Rough figures, taken from calculations and perturbed at random.

Property: lowest energy found relative to the nearest pair (charge -1, 3.94 Å apart); system: Al at the Ga position adjacent to N at the O position in IGZO (P2/m, an ordered alloy); approximate r²SCAN value: -0.25 eV.
Our approximate r²SCAN estimate of the lowest energy found relative to the nearest pair (charge +1, 4.52 Å apart) for N at the P position adjacent to Si at the Ga position in zinc-blende gallium(III) phosphide (F4̄3m) is -0.27 eV.
Our approximate r²SCAN estimate of the lowest energy found relative to the nearest pair (charge +1, 4.61 Å apart) for Al at the Ga position adjacent to F at the O position in IGZO (P2/m, an ordered alloy) is about -0.05 eV.
For Al on Zr's site next to F on O's site in monoclinic ZrO2 (P21/c), approximate r²SCAN gives the lowest energy found relative to the nearest pair (charge 0, 3.75 Å apart) as about 0.4 eV.
Evaluating the lowest energy found relative to the nearest pair (charge 0, 4.36 Å apart) for Ga at the Si position adjacent to vanadium at the Si position in 4H-silicon carbide with approximate r²SCAN gives 0.13 eV.
Here the lowest energy found relative to the nearest pair (charge 0, 4.57 Å apart) for a vacancy of O next to a vacancy of Zn in wurtzite ZnO (P63mc) is given by approximate r²SCAN as about 1.17 eV.
Here the lowest energy found relative to the nearest pair (charge -4, 4.5 Å apart) for Ca at the Ga position adjacent to a missing Ga atom in wurtzite gallium(III) nitride (P6₃mc) (remark: Ca_Ga–v_Ga(-4) may not be converged; Ca_Ga–v_Ga can rearrange into a lower defect) is given by approximate r²SCAN as about -0.11 eV.
The approximate r²SCAN lowest energy found relative to the nearest pair (charge +2, 4.56 Å apart) for Cl at the O position adjacent to Cl at the O position in wurtzite zinc(II) oxide (P6₃mc) is about -0.1 eV.
Going by approximate r²SCAN, the lowest energy found relative to the nearest pair (charge +3, 3.43 Å apart) for Hf at the Al position adjacent to a missing O atom in corundum (aluminum oxide) should be about -0.53 eV.
We report the approximate r²SCAN lowest energy found relative to the nearest pair (charge -2, 4.36 Å apart) for Lu at the Hf position adjacent to N at the O position in baddeleyite-type hafnia as -0.25 eV.
With approximate r²SCAN, the lowest energy found relative to the nearest pair (charge -2, 4.37 Å apart) for Be at the Al position adjacent to Mg at the Al position in wurtzite aluminum nitride is about -0.1 eV.
Approximate r²SCAN puts the lowest energy found relative to the nearest pair (charge -2, 2.95 Å apart) for a substitutional Mg dopant adjacent to a substitutional Si dopant in cubic diamond (carbon) at -1.71 eV.
